ScOI [No. 12], (1 1 -1) slab, from the bulk band edges
functional: ML-hybrid DFT (HSE06)
ionisation energy: 6.5 eV

Ba3HfO5 [No. 140], (1 1 2) slab, from the bulk band edges
functional: ML-DFT (r2SCAN)
ionisation energy: 2.4 eV

KNiGa2(PO4)3·2H2O [No. 15], (3 1 1) slab, from the bulk band edges
functional: ML-hybrid DFT (HSE06)
ionisation energy: 8.4 eV

Co6O4(BO3)(NO3) [No. 59], (0 1 1) slab, from the bulk band edges
functional: ML-hybrid DFT (HSE06)
ionisation energy: 6.5 eV

KCd5Cl11 [No. 12], (1 1 -1) slab, from the bulk band edges
functional: ML-r2SCAN+rVV10
ionisation energy: 7.8 eV

MgSeGe2O6 [No. 15], (1 1 0) slab, from the bulk band edges
functional: ML-hybrid DFT (HSE06)
ionisation energy: 7.7 eV

Cd3(BO3)2 [R-3c], (21-31) surface, from the bulk band edges
functional: ML-hybrid DFT (HSE06)
ionisation energy: 7.0 eV

AgScS2 [No. 166], (10-14) slab, from the bulk band edges
functional: ML-hybrid DFT (HSE06)
ionisation energy: 6.0 eV

NaSe6O3NH2Cl2 [No. 2], (0 1 -1) slab, from the bulk band edges
functional: ML-r2SCAN+rVV10
ionisation energy: 6.1 eV

SrCaLa8Si6O26 [P3], (01-11) surface, from the bulk band edges
functional: ML-hybrid DFT (HSE06)
ionisation energy: 7.0 eV

KSmO2 [No. 166], (10-14) slab, from the bulk band edges
functional: ML-hybrid DFT (HSE06)
remark: 4f levels left out
ionisation energy: 4.9 eV

Si2GeP3Se6S3 [No. 15], (1 0 0) slab, from the bulk band edges
functional: ML-r2SCAN+rVV10
ionisation energy: 5.7 eV

B40H26Cu2O8 [No. 147], (0001) slab, from the bulk band edges
functional: ML-r2SCAN+rVV10
ionisation energy: 5.8 eV

K2CeSe3 [No. 12], (1 0 0) slab, from the bulk band edges
functional: ML-hybrid DFT (HSE06)
ionisation energy: 4.9 eV

RbKAgO(NO3) [No. 29], (0 1 0) slab, from the bulk band edges
functional: ML-DFT (r2SCAN)
ionisation energy: 3.8 eV

RbAgMgS2 [No. 67], (1 1 0) slab, from the bulk band edges
functional: ML-r2SCAN+rVV10
ionisation energy: 4.3 eV